formula	space group	theory	solar-weighted absorptance of an optically thick sample [%]
Sr2In3Ni	R-3m	ML-DFT (r2SCAN)	34.8
Sr3Pd3Ga	Cmcm	ML-DFT (r2SCAN)	40.6
rhombohedral Al<sub>2</sub>HgPt<sub>4</sub>La	R-3m	ML-DFT (r2SCAN)	34.7
tetragonal Ag<sub>2</sub>Ni<sub>3</sub>Nb	P4/mmm	ML-DFT (r2SCAN)	33.7